compound, symmetry, theory, ε_2^inter(3 eV)
TiOs3B8, "P63/mmc, hexagonal", ML-r2SCAN, 14.2
PuV2B6Ru4, "Fd-3m, cubic", ML-r2SCAN, 19.1
MgSm8Te16, "P-3m1, trigonal", ML-r²SCAN+rVV10, 9.7
HfRhIrPt, Pmmm, ML-r2SCAN, 25.6
TiTa3In2C2, "P3m1, trigonal", ML-r2SCAN, 17.6
Sr8Mn7SiNi8Sb14, "R-3, rhombohedral", ML-r2SCAN, 10.6
Fe2In2Sn, Pmn21, ML-r2SCAN, 17.8
Dy7Pt4InGe12, P4/m, ML-r2SCAN, 16.7
Ca6AlCu, I4/mmm, ML-r2SCAN, 3.63
Pd5CdSe, R-3, ML-r2SCAN, 11.2
Pd7OsAs2, "I4/mmm, tetragonal", ML-r2SCAN, 12.5
TaInB, Pnma, ML-r2SCAN, 18.6
Dy2Ni12Ca7, "P-6, hexagonal", ML-r2SCAN, 10.5
CaCu2, P63/mmc, ML-r2SCAN, 7.48
Sc3Ru2Ag, "P4/mmm, tetragonal", ML-r2SCAN, 12.1
Ta2NbFe3Te15, "P2221, orthorhombic", ML-r²SCAN+rVV10, 13.6